Rough figures, taken from calculations and perturbed at random

## HfO2 (Pca21), Sc on Hf's site next to Sc on Hf's site
approximate HSE06 results
binding energy (positive = bound) for Sc(Hf)^{-1} + Sc(Hf)^{-1} → (Sc(Hf)-Sc(Hf))^{-2}: 0.05 eV

## gallium(III) nitride, pair made of a vacant nitrogen site and a hydrogen interstitial
approximate HSE06 results
binding energy (positive = bound) for Va(N)^{+1} + H(i)^{-1} → (Va(N)-H(i))^{0}: 2.12 eV

## zinc-blende GaAs (F-43m), Cu on Ga's site next to Zn on Ga's site
approximate HSE06 results
binding energy (positive = bound) for Cu(Ga)^{0} + Zn(Ga)^{-1} + h⁺ → (Cu(Ga)-Zn(Ga))^{0}: 0.16 eV

## germanium, pair made of substitutional gallium and substitutional tin
approximate HSE06 results
binding energy (positive = bound) for neutral defects: 0.01 eV